Properties predicted by machine learning for known or invented materials.

glassy Se0.58Sb0.22As0.2 by ML-r²SCAN+D3 (remark: a learned potential made the glass) → predicted band gap (tail states excluded) 1.5 eV
glassy strontium tellurium tantalum oxynitride (Sr0.63Te0.33Ta0.04O1.011N0.253) by ML-HSE (remark: a learned potential made the glass) → predicted electronic gap counting tail states 3.2 eV
amorphous Si19Se51Te30 by ML-r²SCAN+D3 (remark: a learned potential made the glass) → predicted band gap (tail states excluded) 1.5 eV
amorphous Si87Y13 oxide by ML-r²SCAN (remark: a learned potential made the glass) → predicted electronic gap counting tail states 4.9 eV